| crystal | symmetry | theory | remark | volume dependence of the magnetic moment, ∂ln m/∂ln V |
|---|---|---|---|---|
| CePtGa | P-62m | ML-r²SCAN | - | 1.59 |
| CaRuAl2 | Cmcm | ML-r²SCAN | - | 1.70 |
| InNi4Se8 | F-43m | ML-r²SCAN | - | 1.62 |
| Sr3Mn2O7 | Cmc21 | ML-r2SCAN+U | - | 0.47 |
| Li8Sn2Ir8Pd7Rh7 | I4mm | ML-r²SCAN | - | 5.15 |
| Tm2Mn2O7 | Fd-3m | ML-r2SCAN+U | 4f moments left out | 0.53 |
| NiCrBiO6 | P42nm | ML-r2SCAN+U | - | 0.49 |
| BaMn2Sb2 | Fddd | ML-r²SCAN | - | 0.27 |